crystal, space group, theory, single-crystal elastic constant C12 [GPa]
Ni2CuB, Cmcm, ML-DFT-r2SCAN, 181
Ca10In5Ni4Sb5Pd6, Ibam, ML-DFT-r2SCAN, 47
Ba2KN, R-3m, ML-r2SCAN+rVV10, 11
Sr3Al15Cu2Pt4, Amm2, ML-DFT-r2SCAN, 61
Ni3Pd3Pt, R-3, ML-DFT-r2SCAN, 154
TmRe2, P63/mmc, ML-DFT-r2SCAN, 191
GeCd, Pm-3m, ML-DFT-r2SCAN, 62
Sc3Te8P4Rh9, C2/m, ML-DFT-r2SCAN, 72
Y5WS5, C2/m, ML-DFT-r2SCAN, 42
Ca2MgZrS5, Cmc21, ML-DFT-r2SCAN, 29
As3MoAl3Si2, P-62m, ML-DFT-r2SCAN, 65
YHfZn3Pd3, Pmm2, ML-DFT-r2SCAN, 105
Ca2CuAl3, P4/mmm, ML-DFT-r2SCAN, 35
Zn2Si2SeS3, C2, ML-DFT-r2SCAN, 39
YPdCa2, P4/mmm, ML-DFT-r2SCAN, 25
ScCu7Ag4PtRh, F-43m, ML-DFT-r2SCAN, 124
Zn4B2O7, C2, ML-DFT-r2SCAN, 100
Ag6PdGa, P4/mmm, ML-DFT-r2SCAN, 93
GaTi2Nb2N3, P63/mmc, ML-DFT-r2SCAN, 130
InCr3S6, P6322, ML-DFT-r2SCAN, 39
Rh5PtPd2, I4/mmm, ML-DFT-r2SCAN, 182
BaCaAu2Zn2, P-3m1, ML-DFT-r2SCAN, 60
Zr6CuAu2, I4/mmm, ML-DFT-r2SCAN, 79
Pb5Ga2F12, C2/m, ML-DFT-r2SCAN, 36
CrNb3O6, P63/mcm, ML-DFT-r2SCAN, 136
RaSrMgTeGe, Cmc21, ML-r2SCAN+rVV10, 21
TmIn25Ga9Au, P-62m, ML-DFT-r2SCAN, 46
CoRh32Au3, P-6m2, ML-DFT-r2SCAN, 182
Ca2TaN3, Cmcm, ML-DFT-r2SCAN, 69
Y2TaC2, C2/m, ML-DFT-r2SCAN, 57
FeCo(AsO4)2, P21/m, ML-r2SCAN+U, 27
RbEuO2, R-3m, ML-DFT-r2SCAN, 51